Surrogate-model predictions

Sc2O3 (space group Ia-3), Nb migration by the interstitial mechanism, bixbyite, charge +5 by ML-r²SCAN → migration barrier 2.45 eV
GaInO4Zn (space group P2/m), As_Zn-F_O associate, an ordered alloy by ML-predicted HSE (remark: shallow levels aren't counted) → (2+/0) level relative to the valence band maximum 2.9 eV
w-AlN, Fe_Al-W_Al associate by estimated HSE → complex binding energy (Fe_Al⁻ + W_Al⁻ -> (Fe_Al–W_Al)²⁻, positive if bound) 0.11 eV
zinc blende AsGa (space group F-43m), Ge_Ga-Na_Ga associate by ML-estimated HSE → complex binding energy (Ge_Ga⁺ + Na_Ga²⁻ -> (Ge_Ga–Na_Ga)⁻, positive if bound) 0.62 eV
2H-MoS2 (space group P63/mmc), Be_Mo-Fe_Mo associate by estimated HSE → complex binding energy (neutral pair from neutral constituents, positive if bound) 0.18 eV
C (space group Fd-3m), B on C's site next to a vacancy of C by ML-predicted HSE → complex binding energy (B_C⁻ + Va_C²⁻ -> (B_C–Va_C)³⁻, positive if bound) 1.3 eV
diamond cubic Si, P_Si-H_i associate by estimated HSE (remark: shallow levels aren't counted) → (2+/0) level relative to the valence band maximum 0.08 eV
rutile SnO2 (space group P42/mnm), Mn on Sn's site next to N on O's site by ML-estimated HSE (remark: shallow levels aren't counted) → (4+/+) level's depth below the conduction band minimum 1.82 eV
CSi (space group F-43m), interstitial magnesium diffusion, 3C, 2+ charge state by ML-estimated HSE → migration barrier 2.56 eV
O3Y2 (space group Ia-3), diffusion of the S_O-Va_O complex, bixbyite, 2+ charge state by ML-r²SCAN → migration barrier 1.73 eV
cubic BN, O_N-W_B associate by surrogate HSE → complex binding energy (O_N⁰ + W_B⁻ -> (O_N–W_B)⁻, positive if bound) 2.94 eV
ordered Hf0.5Zr0.5O2 (space group Pc), Re_Zr-H_i associate, an ordered alloy by ML-predicted HSE → complex binding energy (Re_Zr⁻ + H_i⁻ -> (Re_Zr–H_i)²⁻, positive if bound) 0.25 eV
MgO (space group Fm-3m), interstitial chlorine diffusion, rock-salt, 3+ charge state by estimated r²SCAN → migration barrier 1.68 eV
zinc blende InP (space group F-43m), Be_In-O_P associate by ML-estimated HSE → complex binding energy (EF at the CBM, positive if bound) 0.5 eV
α-quartz SiO2 (space group P3221), F on O's site next to interstitial Li by ML-predicted HSE → complex binding energy (neutral pair from neutral constituents, positive if bound) 4.28 eV
zircon-type HfO4Si, As_Hf-Mg_Hf associate by ML-estimated HSE → complex binding energy (As_Hf⁻ + Mg_Hf²⁻ -> (As_Hf–Mg_Hf)³⁻, positive if bound) -0.33 eV
anatase TiO2 (space group I41/amd), Mg on Ti's site next to Nb on Ti's site by ML-predicted HSE → complex binding energy (neutral pair from neutral constituents, positive if bound) 2.5 eV
monoclinic O2Zr, Na_i-O_i associate by ML-HSE → complex binding energy (EF at midgap, positive if bound) 0.83 eV
HfO2 (space group Pca21), Ta on Hf's site next to Ti on Hf's site by ML-predicted HSE (remark: shallow levels aren't counted) → (6−/7−) level relative to the valence band maximum 6.05 eV
zincite (OZn), P_Zn-Li_i associate by ML-predicted HSE (remark: shallow levels aren't counted) → (4+/2+) level relative to the valence band maximum 1.31 eV
Al2O3 (space group C2/m), Co migration by the interstitial mechanism, θ-phase, charge +3 by estimated HSE → migration barrier 1.3 eV
TeZn (space group F-43m), interstitial palladium diffusion, zinc-blende, 1+ charge state by surrogate r²SCAN → migration barrier 0.27 eV
bixbyite In2O3 (space group Ia-3), Be_In-W_In associate by surrogate HSE → complex binding energy (Be_In⁻ + W_In³⁺ -> (Be_In–W_In)²⁺, positive if bound) 1.45 eV
CdTe (space group F-43m), diffusion of the F_Te-Va_Te complex, zinc-blende, 3+ charge state by ML-predicted r²SCAN → migration barrier 1.12 eV
CuAu-I ordered In0.5Ga0.5As (space group P-4m2), Al_In-P_In associate, an ordered alloy by ML-HSE → complex binding energy (Al_In⁰ + P_In²⁺ -> (Al_In–P_In)²⁺, positive if bound) -0.04 eV
beta-Ga2O3, Se_O-C_i associate by ML-estimated HSE → complex binding energy (EF at midgap, positive if bound) 0.06 eV
zinc blende GaP (space group F-43m), Al_Ga-Zr_Ga associate by ML-estimated HSE → complex binding energy (Al_Ga⁰ + Zr_Ga⁺ -> (Al_Ga–Zr_Ga)⁺, positive if bound) 0.03 eV
β-Si3N4 (space group P63/m), Ca on Si's site next to Ta on Si's site by ML-estimated HSE → complex binding energy (Ca_Si²⁻ + Ta_Si⁰ -> (Ca_Si–Ta_Si)²⁻, positive if bound) 0.37 eV
bromellite (BeO), Nb_Be-Ni_i associate by estimated HSE (remark: shallow levels aren't counted) → (4+/3+) level relative to the valence band maximum 1.65 eV
Cu2O (space group Pn-3m), interstitial beryllium diffusion, cuprite, neutral charge state by ML-estimated HSE → migration barrier 0.8 eV
hexagonal GeO2, P_O-C_i associate by ML-HSE → complex binding energy (P_O⁰ + C_i²⁺ -> (P_O–C_i)²⁺, positive if bound) 1.92 eV
wurtzite GaN, La_Ga-Li_Ga associate by ML-estimated HSE → complex binding energy (La_Ga⁰ + Li_Ga⁰ -> (La_Ga–Li_Ga)⁰, positive if bound) 0.93 eV